Estimated by a model fitted to DFT

SnSe(111) [Cmcm] covered by Ni3Ge(100)
functional: ML-predicted r²SCAN+rVV10
remark: this method failed a lab check: work of separation
work per unit area to separate the interface into two free surfaces: 2.78 J m-2

Ru5Si3(110) covered by RuB2(100)
functional: ML-predicted r²SCAN+rVV10
work per unit area to separate the interface into two free surfaces: 4.86 J m-2

hexagonal GaN(11-20) covered by CsS(101)
functional: ML-predicted r²SCAN+rVV10
work per unit area to separate the interface into two free surfaces: 0.53 J m-2

Pm-3m TmTl(111) on I4/mmm ZrH2(101)
functional: ML-predicted r²SCAN+rVV10
work per unit area to separate the interface into two free surfaces: 1.8 J m-2

WO3(001) (monoclinic tungsten trioxide type) with a Pb(001) overlayer
functional: ML-predicted r²SCAN+rVV10
remark: this method failed a lab check: a work of adhesion's change between two substrates
reversible work per unit area to separate the interface into two free surfaces: 0.58 J m-2

Al2O3(01−12) (corundum structure) with a NiAl(110) overlayer
functional: ML-predicted r²SCAN+rVV10
remark: this method failed a lab check: a work of adhesion's change between two substrates
reversible work per unit area to separate the interface into two free surfaces: 1.19 J m-2

rhombohedral BaTiO3(11-20) covered by Tl2PtCl6(110)
functional: ML-predicted r²SCAN+rVV10
work per unit area to separate the interface into two free surfaces: 0.4 J m-2

PrHg(110) covered by Fe2B(211)
functional: ML-predicted r²SCAN+rVV10
work per unit area to separate the interface into two free surfaces: 2.73 J m-2

Ge4As2Te7(0001) covered by ThN(100)
functional: ML-predicted r²SCAN+rVV10
remark: this method failed a lab check: work of separation
work per unit area to separate the interface into two free surfaces: 1.56 J m-2

CaGeN2(101) covered by Ti2GaC(0001)
functional: ML-predicted r²SCAN+rVV10
remark: this method failed a lab check: work of separation
work per unit area to separate the interface into two free surfaces: 2.93 J m-2

TaON(100) covered by hexagonal C(0001)
functional: ML-predicted r²SCAN+rVV10
remark: this method failed a lab check: work of separation
work per unit area to separate the interface into two free surfaces: 0.41 J m-2

Ru-ended RuSi(111) (caesium chloride type) with a Cr(110) overlayer
functional: ML-predicted r²SCAN+rVV10
remark: this method has passed no lab check, and failed one on pairs that react
reversible work per unit area to separate the interface into two free surfaces: 4.03 J m-2

Er2O2Se(0001) covered by PdHg(110)
functional: ML-predicted r²SCAN+rVV10
remark: this method failed a lab check: work of separation
work per unit area to separate the interface into two free surfaces: 0.73 J m-2

BaCu2O2(001) covered by ZrIr3(100)
functional: ML-predicted r²SCAN+rVV10
remark: this method failed a lab check: work of separation
work per unit area to separate the interface into two free surfaces: 2.74 J m-2

P2/c ZnWO4(110) on F-43m BeSe(110)
functional: ML-predicted r²SCAN+rVV10
work per unit area to separate the interface into two free surfaces: 0.78 J m-2

TbZn(100) covered by YB4(001)
functional: ML-predicted r²SCAN+rVV10
work per unit area to separate the interface into two free surfaces: 3.99 J m-2

Rb2SnCl6(111) covered by monoclinic BiVO4(010)
functional: ML-predicted r²SCAN+rVV10
work per unit area to separate the interface into two free surfaces: 0.28 J m-2

MgF2(100) covered by LiNbO3(11-20)
functional: ML-predicted r²SCAN+rVV10
work per unit area to separate the interface into two free surfaces: 1.84 J m-2

Ba2BiSbO6(10-14) covered by cubic ZrO2(110)
functional: ML-predicted r²SCAN+rVV10
work per unit area to separate the interface into two free surfaces: 2.1 J m-2

Pt(111) covered by VNi3(001)
functional: ML-predicted r²SCAN+rVV10
work per unit area to separate the interface into two free surfaces: 5.82 J m-2

KNbO3(100) covered by tetragonal PbTiO3(100)
functional: ML-predicted r²SCAN+rVV10
work per unit area to separate the interface into two free surfaces: 1.09 J m-2

Fm-3m Ca(111) on Pnma SrCO3(001)
functional: ML-predicted r²SCAN+rVV10
remark: this method failed a lab check: work of separation
work per unit area to separate the interface into two free surfaces: 0.68 J m-2

Bi2Ru2O7(100) covered by TiRu(110)
functional: ML-predicted r²SCAN+rVV10
work per unit area to separate the interface into two free surfaces: 3.75 J m-2

SrTe(100) covered by Fe(110)
functional: ML-predicted r²SCAN+rVV10
remark: this method failed a lab check: work of separation
work per unit area to separate the interface into two free surfaces: 1.13 J m-2